# Properties predicted by machine learning

We ran ML-r2SCAN+rVV10 on the ML zirconium diselenide/vanadium ditelluride interface and found that its unrelaxed work of separation is 0.28 J/m².

When tetragonal ZnSc5 (#123) is calculated with ML-DFT (r2SCAN), the bulk modulus is 60 GPa.

We ran ML-hybrid DFT (HSE06) on the (100) surface of BeIn2SiS4 (P-1) (from the bulk band edges) and found that its ionization potential is 5.21 eV.

When a H interstitial (H_i) in tetragonal SnZnLi2Te4 (#82) is calculated with an ML model of the study of a defect (r2SCAN+rVV10, against HSE06's band edges) (remark: further charges may be stable), the defect's formation energy in mid-gap, under the growth that favours it is 1.73 eV.

When monolayer MoS2 on Mg(10-10) is calculated with ML-r2SCAN+rVV10 with HSE06 band edges (remark: this method failed a lab check), the electron barrier is 0.35 eV.

When Rb-site Sr (Sr_Rb) in monoclinic Rb3HTe2O8 (#12) is calculated with ML-r2SCAN with HSE06 band edges (remark: further charges may be stable), the transition level above valence band (0/-1) is 3.71 eV.

We ran ML-r2SCAN+rVV10 on copper(001) on ilmenite-type zinc metatitanate (0001) (remark: this method failed a lab check) and found that its work of separation is 1.19 J/m².

We ran ML-r2SCAN and r2SCAN+rVV10 on Ca6Bi2S9 (P-3m1) and found that its electronic permittivity is 6.29.

We ran ML-HSE06 on a learned potential's paths on Ca vacancy diffusion in monoclinic Al6Ca4Te13 (#4) (ion charge: 2, path: the easiest) and found that its migration barrier is 0.85 eV.

When amorphous Ge39Se30Te31 is calculated with ML-r2SCAN+rVV10 (remark: a learned potential made the glass), the formation energy is -0.05 eV/atom.

When monoclinic WLa2O6 (#13) is calculated with ML-hybrid DFT (HSE06), the electronic permittivity is 4.30.

When orthorhombic Ba5Sb2O2 (#46) is calculated with ML-r2SCAN+rVV10, the hole mass is 0.68 m_e.

When Fr2Au (P-3m1) is calculated with ML-DFT (r2SCAN) (remark: without LO-TO splitting), the top optical phonon is 108 cm⁻¹.

When rhombohedral AlZnAsSe (#160) is calculated with ML-hybrid DFT (HSE06), the predicted band gap is 2.44 eV.

We ran ML-r2SCAN+rVV10 on niobium(110) on orthorhombic perovskite-type lanthanum indate (001) (remark: this method failed a lab check) and found that its work of separation is 3.12 J/m².

We ran ML-DD-RSH-CAM on the N vacancy (V_N) in triclinic C41H35FeNP2 (#1) (remark: further charges may be stable) and found that its transition level above valence band (0/-1) is 4.17 eV.

We ran ML-DFT (r2SCAN) on ZrGe2 on ZnO(10-10) and found that its interface energy is -1.46 J/m².

When a monoclinic CdMg2S3(11-1) slab (#9) is calculated with ML-r2SCAN+rVV10, the surface energy is 0.71 J/m².

We ran ML-r2SCAN with HSE06's shift on amorphous B67Al33 oxide (remark: a learned potential made the glass; this method failed a lab check) and found that its predicted Tauc gap is 7.14 eV.

We ran ML-DFT (r2SCAN) on a tetragonal Cu2Rh2Ni5(100) slab (#129) and found that its surface energy is 2.25 J/m².

When rhombohedral SnPdSe3 (#160) is calculated with ML-hybrid DFT (HSE06), the predicted band gap is 0.00 eV.

When AuGe3Te4 (P63/mmc) is calculated with ML-r2SCAN+rVV10, the shear modulus is 22.0 GPa.

We ran ML-r2SCAN+rVV10 on a tetragonal AlCd2CuTe4(102) slab (#121) and found that its surface energy is 0.44 J/m².

We ran ML-DFT (r2SCAN) on trigonal Ba3Ge6O9N4 (#143) and found that its hole mass is 10.7 m_e.

When triclinic TiCs4O4 (#2) is calculated with ML-DFT (r2SCAN), the hole mass is 8.1 m_e.

We ran ML-r2SCAN with hybrid band edges on a-LaErO3 on a 4H-SiC substrate (remark: a learned potential made the glass; this method failed a lab check; 4f levels left out) and found that its electron barrier is -0.01 eV.

We ran ML-r2SCAN+rVV10 on monoclinic AlTlS2 (#15) (temperature: 300) and found that its mean lattice thermal conductivity with one isotope of each element at 300 K by the Boltzmann equation in r2SCAN is 0.86 W/(m K).

We ran ML-DFT (r2SCAN) on amorphous As37Ge32Se31 (remark: a learned potential made the glass) and found that its static dielectric constant is 16.1.

We ran ML-r2SCAN+rVV10 on monoclinic C6H6BClO2 (#14) and found that its hole mass is 5.7 m_e.

We ran ML-r2SCAN+rVV10 on amorphous Ge14S62Sn24 (remark: a learned potential made the glass) and found that its formation energy is -0.30 eV/atom.

When a hexagonal Al4Ga2O9(10-10) slab (#185) is calculated with an ML model of the study of adsorption in HSE06 (starting from r2SCAN's structures), the adsorption energy of OH by HSE06 is 1.06 eV.

We ran ML-r2SCAN+rVV10 on amorphous La0.8Zr0.2OxNy (N/(N+O) = 0.24) (remark: a learned potential made the glass) and found that its Young's modulus is 80 GPa.